Machine-learning estimates for real and hypothetical materials.

Y₃Ge₄Ir₂OsAu₂ (#71) was studied in ML-r2SCAN, where its reflectivity at 633 nm equals 46.5 %.

Within ML-r2SCAN, TiZr₃ (#194) is found to have a reflectivity at 633 nm of 61.5 %.